Approximate values from a learned model for possibly hypothetical materials (not first-principles results)

We ran ML-r²SCAN on trigonal Zn2Cd4Cu6Sb3As3 (P-3m1) and found that its heat of formation with spin-orbit effects included is -0.04 eV/atom. When triclinic Sr4TaN4 (P-1) is calculated with ML-r²SCAN, the heat of formation with spin-orbit effects included is -1.13 eV/atom.